A fitted model's guesses for possibly hypothetical materials

[ML-HSE06 hybrid DFT] amorphous Ge33Sb14Se35S18 (remark: a learned potential made the glass): estimated band gap Eg excluding band-tail states = 1.91 eV
[ML-r2SCAN with HSE06 band edges] AlGaAs2 in P-4m2, antisite gallium on the aluminum sublattice, in the growth environment that most promotes this defect (remark: further charges may be stable): formation energy with the Fermi level at midgap = -0.04 eV
[ML-RPBE] Zr7B8N3 in R3m, (0001) surface: adsorption energy of OOH calculated with the RPBE functional = 2.16 eV
[ML-r2SCAN+rVV10 with HSE06 band edges] Be(0001) on ZnF2(100) (rutile structure): Schottky barrier to the conduction band = 1.35 eV
[ML-r2SCAN+rVV10] BiFe3In7Se4O9 in P1: mh = 8.4 m₀
[ML-r2SCAN meta-GGA] Sc2Pt2O7 in Fd-3m: average LTC at 300 K excluding isotope scattering, from r2SCAN Boltzmann transport calculations = 16.2 W m⁻¹ K⁻¹
[ML-r2SCAN+rVV10] a-Ge24Si11Se65 (remark: a learned potential made the glass): energy of formation ΔEf = -0.26 eV atom⁻¹
[ML-r2SCAN meta-GGA] CuLaCaSeS2(112) surface in Cmcm: Ead of H using r²SCAN = 0.62 eV
[ML-RPBE] Cu3Al3Au2 in Pnna, (013) surface: energy of nitrogen adsorption with the revised Perdew–Burke–Ernzerhof (RPBE) functional = -0.15 eV
[ML-r2SCAN meta-GGA] MoAg2Ce2Fr2S9 in P-1: estimated energy gap = 0.64 eV
[ML-r2SCAN+rVV10] Pt6Co2InY12La4 in Immm: shear elastic modulus = 27.3 GPa
[ML-HSE06 hybrid DFT] Zn3Mg3CaSr2Sb6(100) surface in Cmcm, from the bulk band edges: valence band maximum below the vacuum level = 4.05 eV